Machine-learning estimates, not calculations

wurtzite gallium mononitride in #186, F_{N}-Si_{N} pair by estimated hybrid DFT (HSE06) -> binding energy (positive if they attract) (F_N(+2) + Si_N(-1) → F_N–Si_N(+1)) 1.24 eV
2H-moly disulfide, N_{S}-Na_{i} pair by ML-hybrid DFT (HSE06) -> binding energy (positive if they attract) (Fermi level at mid-gap) 0.72 eV
corundum (aluminum(III) oxide), In_{Al}-Mg_{Al} pair by ML-predicted hybrid DFT (HSE06) -> binding energy (positive if they attract) (In_Al(+1) + Mg_Al(+1) → In_Al–Mg_Al(+2)) 0.02 eV
β-gallium sesquioxide, Ca_{Ga}-Sc_{Ga} pair by ML-predicted hybrid DFT (HSE06) -> binding energy (positive if they attract) (Ca_Ga(-1) + Sc_Ga(0) → Ca_Ga–Sc_Ga(-1)) 0.05 eV
zinc-blende gallium(III) antimonide in #216, C_{Sb}-F_{Sb} pair by surrogate hybrid DFT (HSE06) -> binding energy (positive if they attract) (C_Sb(-1) + F_Sb(+2) → C_Sb–F_Sb(+1)) 0.45 eV
wurtzite aluminium nitride in #186, Mo_{Al}-W_{Al} pair by surrogate hybrid DFT (HSE06) -> binding energy (positive if they attract) (Mo_Al(+2) + W_Al(+2) → Mo_Al–W_Al(+4)) -1.57 eV
2H-WS2 in P63/mmc, P on S's site next to Ta on W's site by ML-predicted hybrid DFT (HSE06) -> binding energy (positive if they attract) (P_S(0) + Ta_W(-1) + h⁺ → P_S–Ta_W(0)) 0.21 eV
diamond cubic elemental silicon, Se_{Si}-Fe_{i} pair by estimated hybrid DFT (HSE06) -> binding energy (positive if they attract) (Se_Si(+1) + Fe_i(+1) → Se_Si–Fe_i(+2)) 0.16 eV
zircon (ZrSiO4), Fe_{Zr}-La_{Zr} pair by estimated hybrid DFT (HSE06) -> binding energy (positive if they attract) (Fe_Zr(+1) + La_Zr(0) → Fe_Zr–La_Zr(+1)) 0.53 eV
4H-SiC in P63mc, P on Si's site next to S on Si's site by surrogate hybrid DFT (HSE06) -> binding energy (positive if they attract) (P_Si(+1) + S_Si(+1) → P_Si–S_Si(+2)) -0.28 eV
monoclinic HfO2 in P21/c, K on Hf's site next to W on Hf's site by estimated hybrid DFT (HSE06) -> binding energy (positive if they attract) (K_Hf(-3) + W_Hf(+1) → K_Hf–W_Hf(-2)) 1.07 eV
C in Fd-3m, P on C's site next to Te on C's site by surrogate hybrid DFT (HSE06) -> binding energy (positive if they attract) (Fermi level at the conduction band's bottom) 1.72 eV
α-germanium, C_{Ge}-C_{i} pair by surrogate hybrid DFT (HSE06) -> binding energy (positive if they attract) (C_Ge(0) + C_i(0) → C_Ge–C_i(0)) 1.49 eV
h-boron nitride in #194, Cl_{i}-N_{i} pair by ML-hybrid DFT (HSE06) -> binding energy (positive if they attract) (between neutral defects) 4.56 eV
wurtzite ZnO in P63mc, Cu on Zn's site next to Hf on Zn's site by estimated hybrid DFT (HSE06) -> binding energy (positive if they attract) (between neutral defects) 0.81 eV
zinc-blende GaAs in F-43m, Si on As's site next to interstitial Li by ML-estimated hybrid DFT (HSE06) -> binding energy (positive if they attract) (Si_As(-1) + Li_i(+1) → Si_As–Li_i(0)) 0.37 eV